# Surrogate-model predictions for known or invented materials

Compound; Symmetry; System; Functional; Remark; Result
MgIr2Si2; R-3m, rhombohedral; -; ML-r²SCAN; -; formation energy -0.62 eV/atom
Pmmn Cu3Sn(001)/P-4m2 Si3Ge(112) [diamond structure (110)] interface; -; -; ML-r²SCAN+rVV10 with HSE06 band edges; this method failed a lab check; electron barrier 0.44 eV
RhGaFeCuO5; Pna21, orthorhombic; -; ML-r²SCAN+U and HSE06; -; electronic permittivity 6.07
FeLiBr4; Pnma, orthorhombic; -; ML-r²SCAN+U+rVV10; -; estimated band gap 2.06 eV
KTa0.5Nb0.5O3/LaGaO3 heterostructure grown on Ba0.5Pb0.5TiO3(001); -; -; an ML model of a dielectric-dependent hybrid + spin-orbit coupling; this method failed a lab check; electron barrier from the first layer into the second 2.29 eV
potassium phosphide (K3P); P63/mmc, hexagonal; -; ML-HSE06+D3; -; estimated band gap 0.89 eV
amorphous Si-Nb-B-O (cation ratio Si:Nb:B = 76:17:7); -; -; ML-r²SCAN; a learned potential made the glass; static dielectric constant 4.98
In0.3125Ga0.6875As0.25Sb0.75/AlGaSb (Al content 31.25%) heterostructure grown on GaSb(001); -; -; ML-HSE06 + spin-orbit coupling; this method failed a lab check; electron barrier from the first layer into the second 0.62 eV
P21/c Bi2O3(010) on Cmcm Ta3N5(001); -; -; ML-r²SCAN+rVV10 with HSE06 band edges; -; valence offset (film less substrate) -0.89 eV
RuCo2W; Cmcm, orthorhombic; -; ML-r²SCAN; -; estimated band gap 0.00 eV
Tc3FeCr2Ca6O18; P321, trigonal; -; ML-r²SCAN+U; -; hole mass 5.0 m_e
Ag3MnSc3S8; R-3m; (01-12) surface; ML-r²SCAN; -; ionization potential 5.78 eV
R-3m KHoS2(0001) on a P63mc CdS(0001)A substrate; -; -; ML-r²SCAN+rVV10 with HSE06 band edges; 4f levels left out; valence offset (film less substrate) 0.50 eV
Ga4TeSe3; Cm, monoclinic; -; ML-r²SCAN; -; electronic permittivity by r2SCAN 7.33
TlCo2Sc; Fm-3m, cubic; (110) face; ML-r²SCAN; -; surface energy 1.36 J/m2
AlSb2Se4; R-3m, rhombohedral; -; ML-r²SCAN; -; resistivity at 300 K 148 μΩ cm
amorphous Al40.6Si1.3O47.7N10.5; -; -; ML-r²SCAN with HSE06's shift; "a learned potential made the glass; this method failed a lab check"; estimated Tauc gap 4.90 eV
single-layer GaSe supported on Ru(11-20); -; -; ML-r²SCAN+rVV10 with HSE06 band edges; this method failed a lab check; electron barrier 1.04 eV
Co2SiP3; Cmc21, orthorhombic; -; ML-r²SCAN; -; estimated band gap 0.00 eV
Ag8Ca7I22; R-3, rhombohedral; -; ML-r²SCAN; -; estimated band gap 3.14 eV
solid solution of lithium in silver at a temperature of 550 K; -; -; ML-r²SCAN; -; free energy of segregation to grain boundaries -0.09 eV
zirconium (Zr); P63/mmc, hexagonal; dilute limit of Zn doping; ML-r²SCAN; -; heat of solution from its element -0.14 eV
ZnSe/In0.3125Ga0.6875As0.6875P0.3125 on Ge(110); -; -; ML-HSE06 + spin-orbit coupling; this method failed a lab check; electron barrier from the first layer into the second -0.15 eV
Pd(111)/Hf-terminated SrHfO3(010) (orthorhombic perovskite type) stack; -; -; ML-r²SCAN+rVV10; this method failed a lab check; work of separation 1.46 J/m²